These calculated values have been blurred a little, so none is exact

crystal, space group, system, method, remark, result
HfZrO4, Pc, "single O vacancy and a single Ta atom replacing Hf on neighbouring sites, an ordered alloy", approximate HSE06, -, transition level above valence band (0/-1) 5.46 eV
monoclinic HfO2, -, W on Hf's site next to a vacancy of Hf, approximate HSE06, W_Hf–v_Hf(+2) can rearrange into a lower defect; the host may rearrange around W_Hf–v_Hf(+2); a lower state of W_Hf–v_Hf(+2) may be missing; the host may rearrange around W_Hf–v_Hf(+1); W_Hf–v_Hf can rearrange into a lower defect, ε(+2/+1) − E_V 0.64 eV